Predictions of a model fitted to DFT (not first-principles results)

Within ML-r²SCAN+rVV10, two-layer Ga$_{2}$Se$_{2}$O$_{7}$F$_{2}$ (remark: this method failed a lab check) is found to have a work of separation of 0.41 J m⁻².